Te in Cu at 500 K | ML-DFT-r2SCAN | grain-boundary segregation free energy ΔG_seg -0.96 eV
La3AsS3 (space group P2_13), nitrogen-on-sulfur substitution (N_S) | ML-DFT-HSE06 (remark: further charges may be stable) | E(1-/0) - E_VBM 0.22 eV
Y3SbO6 (11-20) surface (space group R3), from the bulk band edges | ML-DFT-r2SCAN | E_vac − E_VBM 4.67 eV
radium gallium tungsten oxide (Ra2GaWO6) (space group Cm) | ML-r2SCAN+U | bulk modulus B_0 140 GPa
Pm-3m HfIr3(100) on I41/a CaZnF4(001) | ML-r2SCAN+rVV10 (remark: this method failed a lab check) | interfacial work of separation 1.75 J/m^2
Os(0001)–α-cristobalite-structured SiO2(001) interface | ML-r2SCAN+rVV10 with HSE06 band edges | electron injection barrier 3.68 eV
H2S (001) surface (space group I4_1/acd) | ML-r2SCAN+rVV10 | E_vac − E_VBM 6.43 eV
Si-Ge-Ta-Ti-O glass (cation ratio Si:Ge:Ta:Ti = 78:9:9:4) | ML-r2SCAN+rVV10 (remark: a learned potential made the glass) | E 63 GPa